* amorphous Zr60Nb30La10 oxide: ML-r2SCAN (remark: a learned potential made the glass) static dielectric constant 23.9
* monoclinic Ga2Al2SnO8 [C2/m]: ML-r2SCAN static dielectric constant 9.1
* hexagonal BaAuSb [P-6m2], (21-30) facet: ML-r2SCAN adsorption energy of OH by r2SCAN -1.15 eV
* CuZn(110) on ZrSi(111) (FeB structure): ML-r2SCAN+rVV10 (remark: this method failed a lab check) work of separation 2.63 J/m²
* (SnO2)0.918(ZrO2)0.052(In2O3)0.031 glass: ML-r2SCAN+rVV10 (remark: a learned potential made the glass) formation energy -1.83 eV/atom
* monoclinic Co5Ge [P2_1/m]: ML-r2SCAN estimated band gap 0.00 eV
* tetragonal SrPt3Ga4 [P4/mmm]: ML-r2SCAN estimated band gap 0.00 eV
* In0.1875Al0.8125As0.125P0.875/InGaAs (In content 87.5%) grown on AlAs0.5P0.5(001): ML-HSE06+SOC (remark: this method failed a lab check) electron barrier from the first layer into the second -0.48 eV